Surrogate-model predictions

Crystal	Space group	Case	Method	Remark	Result
monoclinic hafnium oxide	-	O_{Hf}–Al_{Hf} pair	ML-HSE06	shallow levels aren't counted	(2+/+) CTL above the VBM 0.57 eV
h-boron nitride	P63/mmc, hexagonal	Ta_{B}–Fe_{B} pair	ML-HSE06	shallow levels aren't counted	(0/-) CTL above the VBM 3.88 eV
wurtzite GaN	P63mc	Hf on Ga's site next to Sr on Ga's site	ML-HSE06	shallow levels aren't counted	(+/0) CTL above the VBM 0.32 eV
corundum (alumina)	-	Si_{Al}–Re_{Al} pair	surrogate HSE06	shallow levels aren't counted	(3+/2+) CTL above the VBM 2.53 eV
HZO	Pc, monoclinic	V_{Zr}–La_{Zr} pair, an ordered alloy	ML-predicted HSE06	shallow levels aren't counted	(0/-) CTL above the VBM 1.09 eV
rutile germanium dioxide	-	K_{i}–Ge_{i} pair	surrogate HSE06	shallow levels aren't counted	(5+/3+) CTL above the VBM 1.84 eV
3C-silicon carbide	-	K_{i}–Sc_{Si} pair	ML-predicted HSE06	shallow levels aren't counted	(+/0) CTL above the VBM 0.11 eV
β-gallium oxide	-	Mg_{Ga}–Ag_{Ga} pair	ML-estimated HSE06	shallow levels aren't counted	(0/-) CTL above the VBM 1.12 eV